Estimates for ideal, clean interfaces

Task: estimate the estimated r2SCAN+rVV10 result for MnAl(001)/LaRh<sub>2</sub>(100).
Answer: interface separation energy 3.69 J/m2

Task: estimate the estimated r2SCAN+rVV10 result for LaPb<sub>3</sub>(100)/Pt(111).
Answer: interface separation energy 3.42 J/m2

Q: What does estimated r2SCAN+rVV10 give for MoP(0001)/LaCu<sub>2</sub>(10-11)?
A: The interface separation energy is 3.28 J/m2.

Task: estimate the estimated r2SCAN+rVV10 result for YGa<sub>2</sub>(10-11)/CuAu<sub>3</sub>(110).
Answer: interface separation energy 2.71 J/m2

Task: estimate the estimated r2SCAN+rVV10 result for I4/mmm NbGa3(101) on P63/mmc Ru(10-11).
Answer: interface separation energy 4.58 J/m2

Q: What does estimated r2SCAN+rVV10 give for Pd<sub>3</sub>Sn(100)/LaOS(111) (remark: this method failed a lab check: work of separation)?
A: The interface separation energy is 1.48 J/m2.

Q: What does estimated r2SCAN+rVV10 give for TaAs(103)/MnPd(110)?
A: The interface separation energy is 2.66 J/m2.

Q: What does estimated r2SCAN+rVV10 give for Ta<sub>2</sub>Se(001)/HfSiS(001)?
A: The interface separation energy is 0.6 J/m2.

Q: What does estimated r2SCAN+rVV10 give for A15 W(100)/ScAlN<sub>2</sub>(010) [wurtzite (10-10)] (remark: this method failed a lab check: work of separation)?
A: The interface separation energy is 3.53 J/m2.

Q: What does estimated r2SCAN+rVV10 give for Im-3m Na(110) on Fm-3m ScS(100)?
A: The interface separation energy is 0.44 J/m2.

Q: What does estimated r2SCAN+rVV10 give for an Os(0001) coating on RuO<sub>2</sub>(101) (remark: this method has passed no lab check, and failed one on pairs that react)?
A: The work of interfacial separation per unit area is 2.97 J/m2.

Task: estimate the estimated r2SCAN+rVV10 result for Li(110)/Ta<sub>2</sub>N(11-2-1).
Answer: interface separation energy 2.41 J/m2

Task: estimate the estimated r2SCAN+rVV10 result for monoclinic HfZrO<sub>4</sub>(001) [ferroelectric hafnia (100)]/BeS(100).
Answer: interface separation energy 2.23 J/m2

Q: What does estimated r2SCAN+rVV10 give for Pd<sub>2</sub>Si(0001)/6H SiC(0001)B (remark: this method failed a lab check: work of separation)?
A: The interface separation energy is 3.77 J/m2.

Q: What does estimated r2SCAN+rVV10 give for Pnnm Zr2Se(010) on P-3m1 CaO2H2(0001) (remark: this method failed a lab check: work of separation)?
A: The interface separation energy is 0.85 J/m2.

Q: What does estimated r2SCAN+rVV10 give for Pnma HfSi(110) on Pnma Na2S5(011) (remark: this method failed a lab check: work of separation)?
A: The interface separation energy is 1.82 J/m2.

Task: estimate the estimated r2SCAN+rVV10 result for Zr<sub>5</sub>Te<sub>4</sub>(110)/V<sub>2</sub>MoO<sub>8</sub>(010) (remark: this method failed a lab check: work of separation).
Answer: interface separation energy 2.97 J/m2

Task: estimate the estimated r2SCAN+rVV10 result for GeS(100)/Bi<sub>12</sub>GeO<sub>20</sub>(110).
Answer: interface separation energy 0.35 J/m2

Q: What does estimated r2SCAN+rVV10 give for Dy(10-10)/BaF<sub>2</sub>(110) (remark: this method failed a lab check: work of separation)?
A: The interface separation energy is 0.89 J/m2.

Q: What does estimated r2SCAN+rVV10 give for Gd<sub>2</sub>BiO<sub>2</sub>(103)/CuAl<sub>2</sub>(101)?
A: The interface separation energy is 1.35 J/m2.

Q: What does estimated r2SCAN+rVV10 give for TaN(11-20) [P-62m]/HfH<sub>2</sub>(101)?
A: The interface separation energy is 3.11 J/m2.

Task: estimate the estimated r2SCAN+rVV10 result for P-3m1 TiTe2(0001) on Fm-3m Mg2Si(111) (remark: this method failed a lab check: work of separation).
Answer: interface separation energy 0.69 J/m2

Q: What does estimated r2SCAN+rVV10 give for La(001) on Si3N4(0001) (β-silicon nitride structure) (remark: this method failed its lab check)?
A: The work of interfacial separation per unit area is 2.62 J/m2.

Q: What does estimated r2SCAN+rVV10 give for CuZn(110) on N-ended TaN(11−21) (ε-TaN structure) (remark: this method has passed no lab check, and failed one on pairs that react)?
A: The work of interfacial separation per unit area is 2.12 J/m2.